Mn2GeTaSe6 [P3m1], (0001) surface / an ML model of the study of adsorption in HSE06+D4 (starting from r2SCAN+rVV10's structures) / adsorption energy of Cl by HSE06+D4 0.48 eV
Chevrel-phase Mo3S4, (10-11)-oriented surface / ML-BEEF-vdW, on RPBE's structures / adsorption energy of S by BEEF-vdW 0.06 eV
AlV3N4 [Pm-3m], (100) surface / an ML model of the study of adsorption in HSE06 (starting from r2SCAN's structures) / adsorption energy of N by HSE06 0.46 eV
Sr2InNbO6 [Fm-3m], (100)-oriented surface / ML-RPBE / adsorption energy of O by RPBE 1.82 eV
AlSn [C2/m], (11-1) surface / an ML model of the study of adsorption in HSE06+D4 (starting from r2SCAN's structures) / adsorption energy of H by HSE06+D4 -0.06 eV
Cd4N2F [R-3m], (0001) surface / ML-r2SCAN meta-GGA / adsorption energy of OH by r2SCAN 0.22 eV
Zr4AuC2S [P-6m2], (0001)-oriented surface / ML-RPBE / adsorption energy of S by RPBE -3.24 eV
Y4CoGe8 [Pmm2], (001) surface / ML-RPBE / adsorption energy of N by RPBE -0.22 eV
K2Pd2Zn [R-3m], (0001)-oriented surface / ML-RPBE / adsorption energy of S by RPBE -1.27 eV
NiIrLa2 [Pmmn], (111)-oriented surface / an ML model of the study of adsorption in HSE06+D4 (starting from r2SCAN's structures) / adsorption energy of H by HSE06+D4 -0.92 eV
Mg2Ti2C [C2/m], (101)-oriented surface / an ML model of the study of adsorption in HSE06 (starting from r2SCAN+rVV10's structures) / adsorption energy of S by HSE06 -3.19 eV
AlCo2S4 [C2/m], (100) surface / ML-r2SCAN meta-GGA / adsorption energy of NH3 by r2SCAN -1.40 eV
ordered Sn0.0625Si0.9375C [P3m1], (10-10)-oriented surface / ML-r2SCAN meta-GGA / adsorption energy of S by r2SCAN -1.58 eV
Fe13Co3 [P4/mmm], (001)-oriented surface / ML-r2SCAN meta-GGA / adsorption energy of N by r2SCAN -1.56 eV
LiPtGe [P63/mmc], (10-10)-oriented surface / ML-RPBE / adsorption energy of NH2 by RPBE -0.10 eV
Na2FeO4 (sodium ferrate(VI)) [Fd-3m], (311)-oriented surface / ML-RPBE / adsorption energy of S by RPBE -0.02 eV